Compound, Symmetry, Case, Method, Remark, Result
RuCuRhPt, #47, -, ML-DFT (r2SCAN), -, Pugh's ratio B/G 2.20
TiGeIrO6, P2/m, -, ML-r2SCAN+U, -, T_Debye 602 K
Ca₃TeO₆, #148, evaluated at temperature T = 300 K, ML-DFT (r2SCAN), -, four-phonon share of heat-carrying phonon scattering in per cent 3.27
FrRuMoF₆, #74, -, ML-r2SCAN+U, -, energy separation to the next valence band of the same spin 0.130 eV
Cu2Si2IrRu, Pbcn, -, ML-DFT (r2SCAN), -, elastic tensor component C11 349 GPa
Ni₃Y₂O₈, #12, evaluated at temperature T = 300 K, ML-r2SCAN+U, -, median heat-carrier MFP 70 nm
C10H9ClN4OS, P-1, -, ML-r2SCAN+rVV10, -, bulk modulus 12 GPa
ordered Mn₉Al₁.₇₅Ga₀.₂₅Te, #123, -, ML-DFT (r2SCAN), -, Debye sound velocity vD 3.03 km/s
BaMnOSe, #36, -, ML-DFT (r2SCAN), -, logarithmic derivative of the magnetic moment with respect to volume 0.15
Ge4O3Se, R3m, -, ML-r2SCAN+rVV10 and r2SCAN, -, maximum longitudinal piezoelectric voltage coefficient 174 mV m/N
Ti₁₂MnAl₃, #139, -, ML-DFT (r2SCAN), -, θCW 116 K
Pd₆PtIn, #123, -, ML-DFT (r2SCAN), -, elastic tensor component C13 161 GPa
Sr₂MnY₃Sb₄, #115, -, ML-r2SCAN+rVV10, -, interband ε2 at 2 eV 7.1
Cd₆SeS₅, #12, "point defect V_Se, at the chemical potential limit most favorable to the defect", ML-r2SCAN with HSE06 band edges, further charges may be stable, formation energy at the VBM for charge state -1 3.06 eV
ordered K₁.₂Rb₀.₈MgGeSe₂S₂, #42, evaluated at temperature T = 300 K, ML-DFT (r2SCAN), -, four-phonon share of heat-carrying phonon scattering in per cent 19.2
La₂Ni₄PtGe₃, #115, -, ML-DFT (r2SCAN), -, spin polarization at the Fermi level -7 %
ordered CaCo₂Sn₁.₅Ge₀.₅, #115, -, ML-DFT (r2SCAN), -, spectral position of the reflectivity minimum 455 nm
Ir₃B, #182, -, ML-DFT (r2SCAN), -, lowest free-carrier plasma energy 4.15 eV
Zn₂BeSe₃, #119, -, ML-r2SCAN+rVV10 and r2SCAN, -, hole polaron effective mass 0.61 m_e
Y3GeAs4P2S, P63/mmc, -, ML-r2SCAN+rVV10, -, interband ε2 at 1 eV 14.9
Rb3Cr3Ga3Fe2F24, Imma, -, ML-r2SCAN+U shifted to the HSE06 gap, -, RI (long-wavelength limit) 1.478
HfAs, #225, -, ML-r2SCAN+rVV10, -, interband ε2 at 5 eV 11.4
Pa₂AlAs, #139, -, ML-DFT (r2SCAN), -, Young modulus 125 GPa
fcc Au(110)/tetragonal Hf₂Si(211), -, -, ML-r2SCAN+rVV10, -, work function difference (Au minus Hf₂Si) 0.90 eV
SrLaAgSe₂S, #63, "point defect Hᵢ, at the chemical potential limit most favorable to the defect", ML-r2SCAN+rVV10 with HSE06 band edges, further charges may be stable, formation energy at the VBM for charge state +1 0.62 eV
FrSbF₆, #166, -, ML-hybrid DFT (HSE06), -, electronic dipole polarizability 8.9 Å³ per formula unit
MnSnMoCl₆, #2, -, ML-r2SCAN+U shifted to the HSE06 gap, -, energy at which direct absorption first reaches 10 per micrometre 3.76 eV
SrZn₂O₃, #9, -, ML-DFT (r2SCAN), -, max. longitudinal piezo coefficient e 1.24 C/m²
Sn₃MgHg₈, #160, -, ML-DFT (r2SCAN), -, Young modulus 19.7 GPa
Li₆MgSn₂, #58, -, ML-DFT (r2SCAN), -, width of the hyperbolic region 0.002 eV
Na2ZnSe2, Ibam, -, ML-r2SCAN+rVV10 shifted to the HSE06 gap, -, energy at which direct absorption first reaches 1 per micrometre 2.98 eV
SrPtIn₆, #123, -, ML-DFT (r2SCAN), -, interband ε2 at 5 eV 4.19